Formula; Symmetry; Method; Electron effective mass m* [mₑ]
Sc7Cd4InO16; Cmcm; ML-r²SCAN+U; 0.5
CrTeBr; I41md; ML-r²SCAN+rVV10; 0.8
KIrSbH; P3m1; ML-r²SCAN+rVV10; 0.3
Sr3CdPdO6; R-3c; ML-DFT (r2SCAN); 5
C18H17N3; P-1; ML-r²SCAN+rVV10; 6
NiNb3F18; R-3; ML-r²SCAN+rVV10; 22
ZnSnN2; I-42d; ML-DFT (r2SCAN); 0.08
Sn2N3H; Cmc21; ML-DFT (r2SCAN); 0.21
Fr2TlRhF6; Fm-3m; ML-DFT (r2SCAN); 1.8
Sr3Mn2O7; Cm; ML-r²SCAN+U; 1.2
ordered FrLiZn0.75Cd0.25Sn; P-1; ML-DFT (r2SCAN); 0.5
Rb2La2USe6; Pnnm; ML-r²SCAN+rVV10; 9
K2CdSiS4; C2; ML-r²SCAN+rVV10; 0.4
Cs6Dy21S34Cl; P321; ML-r²SCAN+rVV10; 0.7
Cd(OH)F; P63mc; ML-r²SCAN+rVV10; 0.4
Sr2GaSbO6; P21/c; ML-DFT (r2SCAN); 0.3
CsMgTiF6; Imma; ML-r²SCAN+U; 17
Na2OsF7; P21/c; ML-DFT (r2SCAN); 33
BaMgVF6; F-43m; ML-r²SCAN+U; 0.5
Cs3Li3Tl3Br10Cl5; P2; ML-r²SCAN+rVV10; 0.6
RbLiReBr6; P-31c; ML-r²SCAN+rVV10; 12
Ti6Zn8Sn3Te10Ir6Pt; P-1; ML-DFT (r2SCAN); 1.7
C33Cs20; I-4; ML-r²SCAN+rVV10; 1.7
Y2Al2ZnInTeAs5; P21; ML-r²SCAN, over all directions; 0.5